# Output of a DFT surrogate for possibly hypothetical materials (not calculations)

BaZn2P2 (114) surface (#139) by ML-DFT (r2SCAN) -> tensile surface stress averaged over directions 0.61 N/m
V2CoPd (101) surface (#123) by ML-DFT (r2SCAN) -> tensile surface stress averaged over directions 1.47 N/m
Zr3RhGa2 (10-12) surface (#194) by ML-DFT (r2SCAN) -> tensile surface stress averaged over directions 1.64 N/m
Cu2Ge (001) surface (#62) by ML-DFT (r2SCAN) -> tensile surface stress averaged over directions 1.75 N/m
SnBrI (210) surface (#25) by ML-r2SCAN+rVV10 -> tensile surface stress averaged over directions 0.04 N/m
Na3InAs2 (11-1) surface (#15) by ML-r2SCAN+rVV10 -> tensile surface stress averaged over directions 0.21 N/m
Ti4RuGe (100) surface (#65) by ML-DFT (r2SCAN) -> tensile surface stress averaged over directions 2.07 N/m
Co6Ag2Au (150) surface (#35) by ML-DFT (r2SCAN) -> tensile surface stress averaged over directions 1.64 N/m
Na3Ag3I16 (01-15) surface (#166) by ML-DFT (r2SCAN) -> tensile surface stress averaged over directions 0.08 N/m
Mo2CrTiF8 (P-1), (010) surface by ML-r2SCAN+U+rVV10 -> tensile surface stress averaged over directions 0.32 N/m
Tl3Co2F7 (100) surface (#5) by ML-r2SCAN+U -> tensile surface stress averaged over directions 0.39 N/m
ScVAs2Ru2Rh4 (Cm), (11-3) surface by ML-DFT (r2SCAN) -> tensile surface stress averaged over directions 2.55 N/m
Ca2PtSn2 (C2/m), (001) surface by ML-DFT (r2SCAN) -> tensile surface stress averaged over directions 0.69 N/m
ZrGeHf (100) surface (#43) by ML-DFT (r2SCAN) -> tensile surface stress averaged over directions 1.47 N/m
Ba2CaO7B2 (0001) surface (#166) by ML-DFT (r2SCAN) -> tensile surface stress averaged over directions -0.06 N/m
Li2Zn5TiS8 (101) surface (#1) by ML-DFT (r2SCAN) -> tensile surface stress averaged over directions -0.01 N/m